amorphous Zr92Ba8 oxynitride with 19% N by ML-r²SCAN with HSE06's shift (remark: a learned potential made the glass; this method failed a lab check) => predicted Tauc gap 3.66 eV
a-Si27.2Al6B4.1O49.6N13.2 by ML-r²SCAN with HSE06's shift (remark: a learned potential made the glass; this method failed a lab check) => predicted Tauc gap 5.86 eV
amorphous Al51Sc37Si12 oxynitride with 50% N by ML-r²SCAN with HSE06's shift (remark: a learned potential made the glass; this method failed a lab check) => predicted Tauc gap 4.11 eV
amorphous gallium-sulfur (15 at.% Ga and 85 at.% S) by ML-r²SCAN with HSE06's shift (remark: a learned potential made the glass; this method failed a lab check) => predicted Tauc gap 2.04 eV
a-Hf23.5Al10.7Ba7O35.8N22.9 by ML-r²SCAN with HSE06's shift (remark: a learned potential made the glass; this method failed a lab check) => predicted Tauc gap 3.59 eV
a-Hf-Ti-Nb-O (cation ratio Hf:Ti:Nb = 46:39:15) by ML-r²SCAN with HSE06's shift (remark: a learned potential made the glass; this method failed a lab check) => predicted Tauc gap 4.19 eV
amorphous Sn65Ge21W14 oxide by ML-r²SCAN with HSE06's shift (remark: a learned potential made the glass; this method failed a lab check) => predicted Tauc gap 3.23 eV
a-La-Si-Ga-O (cation ratio La:Si:Ga = 58:32:10) by ML-r²SCAN with HSE06's shift (remark: a learned potential made the glass; this method failed a lab check) => predicted Tauc gap 5.75 eV
a-Sr-Nb-Si-O (cation ratio Sr:Nb:Si = 50:38:12) by ML-r²SCAN with HSE06's shift (remark: a learned potential made the glass; this method failed a lab check) => predicted Tauc gap 4.81 eV
amorphous Si84Al16 oxynitride with 75% N by ML-r²SCAN with HSE06's shift (remark: a learned potential made the glass; this method failed a lab check) => predicted Tauc gap 4.85 eV
amorphous germanium-silicon-selenium (49 at.% Ge, 8 at.% Si and 43 at.% Se) by ML-r²SCAN with HSE06's shift (remark: a learned potential made the glass; this method failed a lab check) => predicted Tauc gap 0.75 eV
amorphous Si61Co35Sr4 oxide by ML-r²SCAN with HSE06's shift (remark: a learned potential made the glass; this method failed a lab check) => predicted Tauc gap 4.47 eV